Machine-learning estimates, not calculations

Compound	Method	Remark	Result
P2_1/m MoTe2 (001)/P2_1/c ZrO2 (11-1)	ML-r²SCAN+rVV10	this method failed a lab check: work of separation	interface separation energy 0.46 J/m2
Co (0001)/N-ended ε-Fe2N-structured Ta2N (11−21) interface	ML-r²SCAN+rVV10	this method has passed no lab check, and failed one on pairs that react	work of interfacial separation per unit area 3.13 J/m2
P4/mmm CuAu (001)/P6/mmm VB2 (10-12)	ML-r²SCAN+rVV10	-	interface separation energy 4.11 J/m2
I4/m Ti5Te4 (100)/Ama2 Sr2SnS4 (010)	ML-r²SCAN+rVV10	this method failed a lab check: work of separation	interface separation energy 0.65 J/m2
Fd-3m LaRu2 (100)/P6_3/mmc NiSb (10-10)	ML-r²SCAN+rVV10	-	interface separation energy 2.61 J/m2
Cmcm FeAl6 (001)/P6_3/mmc MoS2 (0001)	ML-r²SCAN+rVV10	this method failed a lab check: work of separation	interface separation energy 0.7 J/m2
C2/c SrGa4O7 (110)/R-3m Al4C3 (0001)	ML-r²SCAN+rVV10	-	interface separation energy 1.5 J/m2
P6/mmm AlB2 (0001)/R-3m NaHoS2 (0001)	ML-r²SCAN+rVV10	this method failed a lab check: work of separation	interface separation energy 0.46 J/m2
I4/mcm CuAl2 (211)/P-4m2 InGaSb2 (100) [zincblende (110)]	ML-r²SCAN+rVV10	this method failed a lab check: work of separation	interface separation energy 1.12 J/m2
Pm-3n Nb3Sn(100) on Fm-3m GeTe(100)	ML-r²SCAN+rVV10	this method failed a lab check: work of separation	interface separation energy 2.41 J/m2
Al(111) on Al-ended Nb2AlC(0001) (211 MAX structure)	ML-r²SCAN+rVV10	this method has passed no lab check, and failed one on pairs that react	work of interfacial separation per unit area 2.38 J/m2
P4/mbm Mo3B2 (110)/Cmcm BaPd (010)	ML-r²SCAN+rVV10	-	interface separation energy 1.81 J/m2